Estimates, from a fitted model

For each compound: ML-estimated Youngs modulus [GPa]; ML-estimated incompressibility [GPa]; ML-estimated atomic volume [Å^3]; ML-estimated formation enthalpy [eV/at.]; ML-estimated hardness [GPa]
TlMn2Sb2 (Cmmm) 44.1, 34.5, 25.1, -0.12, 1.63
Si0.87Ge0.13 146, 92, 20.3, -0.05, 9.3
ZrTiNiN 246, 180, 13.21, -1.16, 9.5
Mo5Ta2As 292, 249, 15.89, -0.25, 9.8
Er2Si2Cd 151, 90, 20.8, -0.68, 5.7
Nb0.85V0.15Co 226, 223, 13.86, -0.17, 10.4
Mn3Ti7C7N3 375, 252, 9.75, -0.97, 18.8
MgAs 76, 54, 21.7, -0.59, 2.98